Estimated by a model fitted to DFT

formula	case	functional	remark	location of ε(+1/0) above the valence band edge [eV]
diamond cubic Si	complex of Zn replacing a Si atom and a N atom at an interstitial site	surrogate HSE06	shallow levels aren't counted	0.28